crystal & space group & theory & reflectance (dip in reflectance) [%] \\
\hline
Sc6RuS2 & P-62m & ML-DFT-r2SCAN & 40 \\